Surrogate-model predictions

{"formula": "film of AlB2-type YSi2(10-11) on TmOI(001)", "xc": "surrogate r2SCAN+rVV10", "remark": "this method failed a lab check: work of separation", "work of separation [J/m²]": 0.3}
{"formula": "Im-3m W(111) on P6/mmm SrAg5(10-10)", "xc": "surrogate r2SCAN+rVV10", "work of separation [J/m²]": 2.8}
{"formula": "film of LaGa2(0001) on NbIr(100)", "xc": "surrogate r2SCAN+rVV10", "work of separation [J/m²]": 3.8}
{"formula": "film of Pd7Se4(010) on TiB2(0001)", "xc": "surrogate r2SCAN+rVV10", "work of separation [J/m²]": 4.6}
{"formula": "film of Ta2B(001) on LaAsTe(001)", "xc": "surrogate r2SCAN+rVV10", "remark": "this method failed a lab check: work of separation", "work of separation [J/m²]": 2.1}
{"formula": "P63/mmc Pt2Si3(0001) on P63/mmc PtSn(10-10)", "xc": "surrogate r2SCAN+rVV10", "work of separation [J/m²]": 1.9}
{"formula": "film of NbAs(001) on Cd(10-11)", "xc": "surrogate r2SCAN+rVV10", "work of separation [J/m²]": 2.9}
{"formula": "film of LiPd(10-11) on ThTe(110)", "xc": "surrogate r2SCAN+rVV10", "work of separation [J/m²]": 1.9}
{"formula": "R-3m Bi(01-12) on R-3c Ti2O3(01-12)", "xc": "surrogate r2SCAN+rVV10", "work of separation [J/m²]": 0.8}
{"formula": "film of La2O2Te(103) on RbSmSe2(10-14)", "xc": "surrogate r2SCAN+rVV10", "work of separation [J/m²]": 0.9}
{"formula": "film of Zr3Te(100) on HfN(100)", "xc": "surrogate r2SCAN+rVV10", "work of separation [J/m²]": 2.2}
{"formula": "film of CaF2(111) on Na2HgO2(001)", "xc": "surrogate r2SCAN+rVV10", "work of separation [J/m²]": 0.4}